Estimated by a model fitted to DFT

Calculations on orthorhombic Fe$_3$Al$_2$Si$_4$ (001) grown on tetragonal CuAlTe$_2$ (110) with surrogate r2SCAN+rVV10 (remark: this method failed a lab check: work of separation) yield a separation work of 1.73 J m⁻².

Calculations on cubic TmAu (111) grown on GaSe (0001) (P-6m2) with surrogate r2SCAN+rVV10 (remark: this method failed a lab check: work of separation) yield a separation work of 1.09 J m⁻².

Calculations on P6222 TaGe2(10-10) on Fm-3m Co2MnGa(110) with surrogate r2SCAN+rVV10 yield a separation work of 3.31 J m⁻².

With surrogate r2SCAN+rVV10, we obtain for the Os (0001)–scheelite-type BaWO$_4$ (001) interface (remark: this method failed a lab check: a work of adhesion's change between two substrates) an ideal work of separation (W$_{sep}$) of 0.87 J m⁻².

With surrogate r2SCAN+rVV10, we obtain for Pm-3m NbO(100) on P4/mmm TiAl(110) a separation work of 3.36 J m⁻².

Calculations on trigonal NiTe$_2$ (0001) grown on cubic Nb$_3$Te (111) with surrogate r2SCAN+rVV10 yield a separation work of 2.53 J m⁻².

Calculations on monoclinic CuAl (11-2) grown on hexagonal WN (10-10) with surrogate r2SCAN+rVV10 yield a separation work of 1.69 J m⁻².

With surrogate r2SCAN+rVV10, we obtain for cubic AgCl (100) grown on tetragonal CaHBr (001) a separation work of 0.45 J m⁻².

With surrogate r2SCAN+rVV10, we obtain for the Cu$_3$Au (111)–B-ended aluminium diboride-type MgB$_2$ (0001) interface (remark: this method has passed no lab check, and failed one on pairs that react) an ideal work of separation (W$_{sep}$) of 3.59 J m⁻².

With surrogate r2SCAN+rVV10, we obtain for rhombohedral Ni$_3$S$_2$ (21-31) grown on rhombohedral RbLuS$_2$ (10-14) (remark: this method failed a lab check: work of separation) a separation work of 0.86 J m⁻².

Calculations on cubic HoHg (100) grown on hexagonal ThNi$_2$ (0001) with surrogate r2SCAN+rVV10 yield a separation work of 3.71 J m⁻².

With surrogate r2SCAN+rVV10, we obtain for cubic PaN (100) grown on hexagonal NiAs (10-11) a separation work of 2.92 J m⁻².

With surrogate r2SCAN+rVV10, we obtain for rhombohedral KLuS$_2$ (0001) grown on trigonal ZrSe$_2$ (0001) a separation work of 0.45 J m⁻².

With surrogate r2SCAN+rVV10, we obtain for P21/m Ta2Se3(10-1) on P-3m1 ZrTe2(0001) a separation work of 0.32 J m⁻².

Calculations on tetragonal Co$_2$B (101) grown on cubic AuZn (110) with surrogate r2SCAN+rVV10 yield a separation work of 3.01 J m⁻².

Calculations on P-3m1 ThCu2P2(0001) on P21/m TiS3(001) with surrogate r2SCAN+rVV10 yield a separation work of 0.76 J m⁻².

Calculations on tetragonal SrCu$_2$O$_2$ (100) grown on rhombohedral ZnPtF$_6$ (01-12) with surrogate r2SCAN+rVV10 yield a separation work of 1.11 J m⁻².

With surrogate r2SCAN+rVV10, we obtain for cubic Mo (111) grown on hexagonal Zr$_3$Al$_3$C$_5$ (0001) a separation work of 3.07 J m⁻².

Calculations on TaN (11-20) (P-6m2) grown on orthorhombic Si$_2$N$_2$O (100) with surrogate r2SCAN+rVV10 (remark: this method failed a lab check: work of separation) yield a separation work of 3.59 J m⁻².

With surrogate r2SCAN+rVV10, we obtain for cubic Pd$_3$Sn (110) grown on tetragonal Rb$_2$HgO$_2$ (001) (remark: this method failed a lab check: work of separation) a separation work of 0.49 J m⁻².

Calculations on cubic VTc (110) grown on orthorhombic Cu$_2$MgSiSe$_4$ (010) with surrogate r2SCAN+rVV10 (remark: this method failed a lab check: work of separation) yield a separation work of 1.78 J m⁻².

Calculations on tetragonal CoGa$_3$ (001) grown on trigonal MgCl$_2$ (0001) with surrogate r2SCAN+rVV10 (remark: this method failed a lab check: work of separation) yield a separation work of 0.25 J m⁻².

Calculations on Pnma Ni2Si(001) on Pnma PdSi(011) with surrogate r2SCAN+rVV10 yield a separation work of 2.87 J m⁻².

Calculations on cubic HfN (100) grown on orthorhombic Na$_2$PtO$_2$ (010) with surrogate r2SCAN+rVV10 (remark: this method failed a lab check: work of separation) yield a separation work of 1.9 J m⁻².